# Surrogate-model predictions for real and hypothetical materials (not simulated directly)

With ML-r2SCAN, we obtain for InNbO3 (R3m) an optical dielectric constant of 8.0.
With ML-HSE06, we obtain for Co3MnSe4 (P-43m) an optical dielectric constant of 7.1.
With ML-r2SCAN, we obtain for Nb2Tl5Bi6P3H5S9 (P21/c) an optical dielectric constant of 11.
Calculations on SrInF5 (P212121) with ML-HSE06 yield an optical dielectric constant of 2.2.
With ML-HSE06, we obtain for NaH3F4 (R-3c) an optical dielectric constant of 1.9.
Calculations on Na5As2P3H15N5O15 (P21) with ML-r2SCAN yield an optical dielectric constant of 2.4.
With ML-HSE06, we obtain for BaLiAlF6 (P312) an optical dielectric constant of 1.9.
Calculations on SnGeSe2 (Pmc21) with ML-r2SCAN yield a clamped-ion permittivity ε_∞ computed with the r2SCAN functional of 14.
With ML-r2SCAN, we obtain for RbAgPdSe2 (P21/m) a clamped-ion permittivity ε_∞ computed with the r2SCAN functional of 9.
Calculations on Ba2CdWO6 (P1) with ML-r2SCAN yield an optical dielectric constant of 4.5.
Calculations on Sr2ZnCoS4O16 (Amm2) with ML-r²SCAN+U and HSE06 yield an optical dielectric constant of 2.6.
With ML-r²SCAN and r²SCAN+rVV10, we obtain for C12H8Br2N4Ni (Pnnm) an optical dielectric constant of 3.3.
With ML-r2SCAN, we obtain for BaCa2P2 (P-3m1) an optical dielectric constant of 6.1.
Calculations on Sn(SO4)2 (tin(IV) sulfate) (Pnma) with ML-r2SCAN yield a clamped-ion permittivity ε_∞ computed with the r2SCAN functional of 2.7.
With ML-r2SCAN, we obtain for Au7N10I (P-31m) an optical dielectric constant of 8.
Calculations on SrCaZn3As2Se7S (P-1) with ML-HSE06 yield an optical dielectric constant of 6.6.
Calculations on Y7ZnGa9Se25 (P-1) with ML-r2SCAN yield a clamped-ion permittivity ε_∞ computed with the r2SCAN functional of 6.8.
Calculations on NiVTcO7 (P-3) with ML-r2SCAN yield an optical dielectric constant of 4.6.
Calculations on AgMnGaTe3 (Cm) with ML-r2SCAN yield a clamped-ion permittivity ε_∞ computed with the r2SCAN functional of 9.
With ML-r2SCAN, we obtain for PbGaBr7 (Imma) a clamped-ion permittivity ε_∞ computed with the r2SCAN functional of 4.0.
Calculations on ordered Mg0.6Hg0.4Se (C2) with ML-r²SCAN and r²SCAN+rVV10 yield an optical dielectric constant of 6.0.
With ML-r2SCAN, we obtain for NaBiTi2O6 (sodium bismuth titanate) (Amm2) a clamped-ion permittivity ε_∞ computed with the r2SCAN functional of 5.0.
With ML-r2SCAN, we obtain for Rb2SnC2 (P-3m1) a clamped-ion permittivity ε_∞ computed with the r2SCAN functional of 5.7.
With ML-HSE06, we obtain for AcLaS3 (Pna21) an optical dielectric constant of 6.0.
Calculations on CeWMoO8 (P3m1) with ML-r²SCAN and r²SCAN+rVV10 yield an optical dielectric constant of 4.2.
Calculations on Ra2YbNbO6 (Fm-3m) with ML-HSE06 yield an optical dielectric constant of 4.2.
Calculations on AgBiMo4O14 (I4) with ML-HSE06 yield an optical dielectric constant of 4.0.
Calculations on DyMg2WO6 (R3) with ML-HSE06 yield an optical dielectric constant of 4.2.
Calculations on Ni6Fe10O21 (P-3) with ML-HSE06 yield an optical dielectric constant of 5.5.
Calculations on S2O(PO4)2 (Cmce) with ML-r²SCAN+U and HSE06 yield an optical dielectric constant of 2.4.
With ML-HSE06, we obtain for Bi2O2Te (bismuth oxytelluride) (P21/c) an optical dielectric constant of 11.
Calculations on SrTiF6 (strontium hexafluorotitanate) (R-3m) with ML-HSE06 yield an optical dielectric constant of 2.4.